Estimates, from a fitted model

Columns: ML-estimated highest zone-centre phonon frequency [THz]; ML-estimated Debye temperature [kelvin]; ML-estimated atomic volume [Å³]; ML-estimated room-temperature thermal conductivity [W/(cm K)]
Nd2Mo3O12 = 28, 316, 15.25, 0.021
P-1 La2Cd4O7 = 16, 325, 14.96, 0.023
GdRu6C2O5 = 33, 384, 12.13, 0.070
Pr2Tl11V3Te16 = 7.8, 121, 32.5, 0.0030
Rb3GaP2O8 = 34, 310, 15.92, 0.013
Cs3V2Cl9 = 11, 155, 29.1, 0.0078
Ag3As = 4.9, 195, 17.70, 0.21
FeNi3O6 = 19, 477, 9.72, 0.060
Fe3I3P = 13, 169, 25.5, 0.012
Pnma CuSeO4 = 28, 345, 12.29, 0.030
Cd2BiScO6 = 19, 386, 12.92, 0.044
Ba2SrOsO6 = 23, 313, 15.52, 0.018
YbFe2HO5 = 45, 441, 10.38, 0.048
SnTe5 = 5.0, 144, 33.4, 0.047
ReLi2H6 = 55, 382, 8.52, 0.028
Tl2GeSe3 = 8.3, 126, 29.0, 0.0041